Estimates, from a fitted model

# ML-estimated static dielectric constant
iron bismuth sulfide (Fe0.71Bi4.29S7): 54
lutetium tribromide: 6.7
K2ZrGeO5: 10.3
lead zirconium molybdenum oxide (PbZr0.24Mo0.76O3): 73
LuF2.99H0.01: 10.2
Zn2O0.8Te0.2: 18.2
barium chlorobromide: 8.0
YSr4B3O10: 10.5